{"formula": "Ag6AuGe (100) surface", "sg": "Pmm2", "xc": "an ML model of the study of adsorption in HSE06+D4 (starting from r2SCAN+rVV10's structures)", "adsorption energy of H by HSE06+D4 [eV]": 0.02}
{"formula": "Heusler Ni2TiAl (331) surface", "xc": "ML-RPBE", "adsorption energy of OH by RPBE [eV]": -1.38}